In₂Ti₂O₇ [C2/m, No. 12], In-site Mg by ML-r2SCAN with HSE06 band edges (remark: further charges may be stable) -> transition level above valence band (0/-1) 1.09 eV
amorphous Si74Sc26 oxynitride with 17% N by ML-r2SCAN meta-GGA (remark: a learned potential made the glass) -> formation energy -2.73 eV/atom
Li₃BiS₃ [R-3, No. 148] by ML-r2SCAN+rVV10 -> estimated band gap 2.67 eV
ZrU₃Co₆Ni₄B₇ [C2/m, No. 12] by ML-r2SCAN meta-GGA -> phonon-limited resistivity at 300 K 69 μΩ cm